Estimates, from a fitted model

Columns: ML-estimated thermal conductivity λ [W/(m K)]; ML-estimated Debye θ [kelvins]
CaFPbS3Sb: 0.81, 224
AsGeNb: 7.7, 423
BiS: 0.94, 165
Tb4Zr3O12: 2.13, 496
Nb4Se4Si: 1.68, 292
As12Cu4Y: 2.04, 316
AgPZn: 1.75, 279
I5Y4: 1.48, 173
F10GeMgNi2: 2.86, 474
CdFeOSe (No. 129): 3.02, 234
GeZn2: 21.4, 321
Tl8.96Ag0.04BiTe6: 0.451, 117
Sc0.8Yb1.2Si2O7: 4.39, 543
Gd3O7Sb: 1.68, 438
Ag3Sn0.85Si0.15P7 (No. 11): 1.36, 305
Zr0.7I0.3NiSb: 3.72, 264
Sc0.76Yb1.24Ge2O7: 3.80, 462
HfNi3O9Ti2: 3.30, 538
LiRhS2: 4.69, 371
KSe3Ta3: 4.77, 189
CeS3Sr: 1.62, 274
Ga2P2Sr: 5.9, 360
RuSi2: 16.8, 600
CrNd3Sb5: 6.8, 218
Zr0.4Ti0.6CoSb: 13.0, 399
BiGdO3: 1.47, 283
InGeSe3: 1.47, 188
AsO2Tl: 1.60, 185
Sc0.87Yb0.13YO3: 3.27, 566
Al0.88Ga0.12P: 23.5, 510
PdS4Se2Ta2: 8.1, 219
B2Lu2O8Si: 4.86, 566